Estimates, from a fitted model

# ML-estimated high-frequency dielectric constant; ML-estimated enthalpy of formation [eV/atom]; ML-estimated Young's modulus [gigapascals]; ML-estimated incompressibility [gigapascals]; ML-estimated band gap [electron volts]
Rb3ZnSb2F15 | 1.95, -2.70, 33.2, 23, 6.1
Er4Ge3O12 | 3.33, -3.08, 148, 130, 5.4
As2Ba7Mo3O23Zr | 3.63, -2.75, 88, 63, 3.3
Al0.72In0.28N | 4.64, -1.17, 255, 180, 3.8
Al0.84In0.16N | 4.45, -1.37, 273, 190, 4.5
RbMgMn3F9 | 2.03, -3.21, 85, 78, 7.7
GeP2S6 (space group R3, rhombohedral) | 5.4, -0.33, 23.7, 16, 2.7
FeAs1.8Se0.2 | 20.9, -0.28, 233, 120, 0.13
Mg0.93Fe0.07O | 3.09, -2.98, 277, 170, 4.6
FeMo2RbSe8 | 7.8, -0.55, 27.0, 19, 1.0
Ga6Hf4Ni3S6Se14 | 7.8, -1.01, 56, 41, 1.1
LiO5SnTa | 3.99, -2.54, 178, 130, 4.3
CdSi2 | 15.1, 0.10, 86, 69, 0.9
F13KMo2 | 2.34, -2.58, 23.1, 13, 4.6
F7K3Tc | 2.04, -2.82, 37.8, 32, 3.4
Li2CdS2O8 | 2.60, -1.87, 62, 45, 5.9